Estimated by a model fitted to DFT

Cu3Sn(001) [Pmmn]/SrSe(100) [Fm-3m] junction by estimated r2SCAN+rVV10 (remark: this method failed a lab check: work of separation) → work of separation 0.7 J/m²
CuZn(110) on N-ended Ta2N(−12−11) (ε-Fe2N structure) by estimated r2SCAN+rVV10 (remark: this method has passed no lab check, and failed one on pairs that react) → work of separation 2.6 J/m²